# Properties predicted by machine learning for possibly hypothetical materials (not calculations)

compound; symmetry; theory; remark; result
crystalline CuIr on amorphous Al2O3 with 2 O/nm² between them; -; ML-r2SCAN; "a learned potential made the glass; this method failed a lab check"; eWF 5.5 eV
KPtScO3; Cmcm, No. 63; ML-r2SCAN+U; -; me* 1.3 mₑ
CoAl on AlN(0001); -; ML-r2SCAN; -; specific interface energy γi 2.2 J m⁻²
Be2SiAs2Se; P212121; ML-r2SCAN+rVV10; -; G 60 GPa
LaSc0.25Ga0.75O3–SrSnO3 heterointerface (substrate: PrScO3(001)); -; an ML model of a dielectric-dependent hybrid + SOC; this method failed a lab check; valence band offset of the first layer with respect to the second layer 0.7 eV
monolayer arsenene on Bi(01-12); -; ML-r2SCAN+rVV10; -; unrelaxed separation energy per unit area 0.3 J m⁻²
IrO2(110) contact to ZnPdF6(0001); -; ML-r2SCAN+rVV10 with HSE06 band edges; this method failed a lab check; Schottky barrier Φn 0.7 eV
amorphous Al76Si15W9 oxynitride with 6% N; -; ML-r2SCAN+rVV10; a learned potential made the glass; modulus of elasticity 131 GPa